formula & symmetry & case & theory & remark & result \\
\hline
monoclinic Mn8Ga2Sb & C2/m, #12 & - & ML-r2SCAN & - & Drude plasma frequency 2.39 eV \\
amorphous SiO2/HfO2 with a mixed-oxide dipole layer (50% Mg, 50% Zr) & - & - & ML-r2SCAN & a learned potential made the glass; this method failed a lab check; the HfO2 is largely crystalline & Vth change -0.186 V \\
monoclinic LiB(CO3)2 & C2/c, #15 & - & ML-r2SCAN & - & predicted Eg 6.10 eV \\
Sc2Si2O7 & P43212 & at 300 K & ML-r2SCAN & - & κ_lat without phonon-isotope scattering 6.5 W/(m K) \\
tetragonal Sc8SnSb5 & I-4, #82 & - & ML-PBEsol & - & shear modulus 37.6 GPa \\
monoclinic Ba12Sr7Ca3Fe & Cm, #8 & - & ML-r2SCAN & - & Drude plasma frequency 1.03 eV \\
V2H on CdTe(001) & - & - & ML-r2SCAN & - & interfacial energy σ 0.97 J m-2 \\
rhombohedral FeCr8Mo7F48 & R-3, #148 & - & ML-r2SCAN+U & - & enthalpy of formation -2.92 eV per atom \\
monoclinic CuCo4O8 & P21, #4 & - & ML-r2SCAN+U & - & CBM effective mass 8.4 mₑ \\
amorphous Ge43Sb27S25Se5 & - & - & ML-r2SCAN+D3 & a learned potential made the glass & per-atom formation energy -0.04 eV per atom \\
cubic Mn & Fm-3m, #225 & (100) facet & ML-r2SCAN+rVV10 & - & E_vac − EF 3.90 eV \\
Ba2CdO3 & Immm & Ba and Cd on each other's sites, charge: 0 & ML-r2SCAN & - & E_f (close antisite pair) 1.44 eV \\